Machine-learning estimates, not calculations

We ran surrogate HSE on a silver–selenium defect pair (Ag_Si–Se_Si) in β-SiC and found that its binding energy of the complex for neutral defects (isolated defects minus complex) is 3.57 eV.
When a zirconium–manganese defect pair (Zr_Hf–Mn_i) in baddeleyite-type HfO2 is calculated with ML-HSE (remark: shallow levels aren't counted), the transition level (3+/4+) above Ev is 1.45 eV.
When Fe on Ga's site next to La on Ga's site in wurtzite GaN (space group P63mc) is calculated with ML-predicted HSE (remark: shallow levels aren't counted), the donor level (0/1+) above Ev is 0.49 eV.
We ran ML-HSE on a fluorine–potassium defect pair (F_i–K_i) in C (space group Fd-3m) and found that its binding energy of the complex for neutral defects (isolated defects minus complex) is 6.9 eV.
When a nitrogen–silicon defect pair (N_O–Si_O) in rutile SnO2 is calculated with ML-predicted HSE (remark: shallow levels aren't counted), the transition level (1+/3+) above Ev is 2.08 eV.
We ran ML-estimated HSE on a scandium–tungsten defect pair (Sc_Hf–W_Zr) in ordered Hf0.5Zr0.5O2 (space group Pc) (an ordered alloy) (remark: shallow levels aren't counted) and found that its double donor level (1+/2+) above Ev is 0.4 eV.
When a cadmium–gallium defect pair (Cd_Al–Ga_Al) in α-Al2O3 is calculated with ML-HSE (remark: shallow levels aren't counted), the transition level (3-/1-) above Ev is 7.82 eV.
When Ag on Ge's site next to B on Si's site in zinc-blende SiGe (space group F-43m) (an ordered alloy) is calculated with surrogate HSE, the binding energy of the complex for (Ag_Ge–B_Si)¹⁺ formed from Ag_Ge¹⁺ + B_Si¹⁻ + h⁺ (isolated defects minus complex) is 0.61 eV.
We ran estimated HSE on a boron–niobium defect pair (B_Si–Nb_Si) in hafnon (HfSiO4) (remark: shallow levels aren't counted) and found that its double donor level (1+/2+) above Ev is 0.34 eV.
When a germanium–palladium defect pair (Ge_Si–Pd_Si) in Si is calculated with ML-estimated HSE, the binding energy of the complex for EF at midgap (isolated defects minus complex) is 0.1 eV.
When a cadmium–copper defect pair (Cd_Zn–Cu_i) in zinc blende ZnS is calculated with ML-estimated HSE, the binding energy of the complex for (Cd_Zn–Cu_i)²⁺ formed from Cd_Zn⁰ + Cu_i²⁺ (isolated defects minus complex) is 0.17 eV.
We ran ML-estimated HSE on an aluminum–tungsten defect pair (Al_Zn–W_Zn) in ZnSe and found that its binding energy of the complex for (Al_Zn–W_Zn)⁰ formed from Al_Zn¹⁺ + W_Zn¹⁻ (isolated defects minus complex) is 0.45 eV.
When Sn on Ga's site next to Ta on Ga's site in zinc-blende GaAs (space group F-43m) is calculated with ML-estimated HSE (remark: shallow levels aren't counted), the triple donor level (2+/3+) below Ec is 1.03 eV.
We ran ML-HSE on Al on Zr's site next to Be on Zr's site in monoclinic ZrO2 (space group P21/c) and found that its binding energy of the complex for (Al_Zr–Be_Zr)¹⁺ formed from Al_Zr⁰ + Be_Zr¹⁺ (isolated defects minus complex) is 1.34 eV.
We ran ML-predicted HSE on a zirconium–vacancy defect pair (Zr_Ce–V_O) in fluorite CeO2 and found that its binding energy of the complex for neutral defects (isolated defects minus complex) is -0.22 eV.
We ran estimated HSE on Nb on Mg's site next to interstitial Na in MgO (space group Fm-3m) (remark: shallow levels aren't counted) and found that its double donor level (1+/2+) above Ev is 4.9 eV.